ML estimates for real and hypothetical materials (not simulated directly)

Task: estimate the ML-PBEsol result for HoIn₇Sb₄Rh₁₃W₁₄ (I4̄2m, #121).
Answer: shear modulus μ 70 GPa

Q: What does ML-r2SCAN give for GaAlSe2 (R3m)?
A: The shear modulus μ is 14.6 GPa.

Task: estimate the ML-r2SCAN result for Ni₃Cu₃Ta₂Te₈ (R3m, #160).
Answer: shear modulus μ 20.7 GPa

Q: What does ML-r2SCAN give for TlErTe₂ (R3̄m, #166)?
A: The shear modulus μ is 21.3 GPa.

Q: What does ML-r2SCAN give for CeMn₆Te₈ (Fm3̄m, #225)?
A: The shear modulus μ is 24.4 GPa.

Q: What does ML-r2SCAN give for K₃Mg₂MnPt₃Se₃ (P4mm, #99)?
A: The shear modulus μ is 19.6 GPa.

Q: What does ML-r2SCAN give for PmSn (P2₁/m, #11)?
A: The shear modulus μ is 38.1 GPa.

Q: What does ML-r2SCAN give for GeB2O4 (Ama2)?
A: The shear modulus μ is 105 GPa.

Task: estimate the ML-r2SCAN result for BaY₂Zn₆P₈ (P3m1, #156).
Answer: shear modulus μ 42.1 GPa

Task: estimate the ML-r2SCAN result for Y₂Mg₂NpUO₁₂ (P3̄1c, #163).
Answer: shear modulus μ 56 GPa

Task: estimate the ML-r2SCAN result for Na₈Y₆As₃F₈ (P4/mmm, #123).
Answer: shear modulus μ 28.2 GPa

Task: estimate the ML-r²SCAN+U result for Fe₂RhCoO₆ (P2₁/c, #14).
Answer: shear modulus μ 90 GPa